Note: every value here is a machine-learned estimate of the named method's result; none was calculated or measured. Some random noise has been added.

Modelling the O interstitial at the interface that SiGe(001) forms with IrSi (remark: an idealized interface) with estimated r2SCAN, one finds that the segregation energy (dopant energy at the best interface site minus that inside the semiconductor) is about -0.62 eV.
We report the estimated r2SCAN segregation energy per atom (most stable interface position minus a position inside the semiconductor) for interstitial O in the interfacial region of YGe/SiGe(110) (remark: an idealized interface) as -3.00 eV.
For one N atom in place of a host Si atom placed at the V2Ga5-on-SiGe(001) interface (remark: an idealized interface), the dopant segregation energy at the estimated r2SCAN level of theory is -2.0 eV.
The bulk-to-interface transfer energy (dopant energy at the best interface site minus that in the semiconductor) that estimated r2SCAN assigns to Y3Si5 on SiGe(110) with a single B atom replacing Si at the interface (remark: an idealized interface) is -1.47 eV.
In the estimated r2SCAN description of a substitutional Al atom where Cr3Ga (relaxed from COD 1524415) meets Si(110) (remark: an idealized interface), the dopant segregation energy (best interface site relative to the semiconductor interior, negative if the interface is preferred) is about -1.31 eV.
For an extra Pt atom between lattice sites placed at the PtGe-on-Si(001) interface (remark: an idealized interface), the estimated r2SCAN segregation energy (final minus initial energy as the dopant leaves the semiconductor interior for the best interface site) is -1.5 eV.
